Approximate values: calculated results with some random noise added.

Based on approximate DFT-r2SCAN, the top of the highest hop in which the guest moves for diffusion of the Sn$_\text{Al}$-V$_\text{Al}$ complex in zinc-blende AlAs (#216, -2 charge state) is estimated at 1.9 eV.
Applied to Ta on Hf's site next to Y on Hf's site in HfZrO4 (Pc, an ordered alloy), approximate PBE0 gives the transition level above valence band (0/-1) as about 5.23 eV.
The approximate DFT-HSE06 number for the segregation energy (from the interior of Si0.75Ge0.25) of bismuth occupying germanium or silicon sites at the interface of silicon grown on (001)-oriented Si$_{0.75}$Ge$_{0.25}$ (1.66×10¹⁴ per cm²) (remark: the alloy is an ordered stand-in) is 0.0 eV.
The activation energy of diffusion for diffusion of the Cu$_\text{Nb}$-V$_\text{Nb}$ complex in bcc Nb (#229), according to approximate DFT-r2SCAN, is about 4.22 eV.
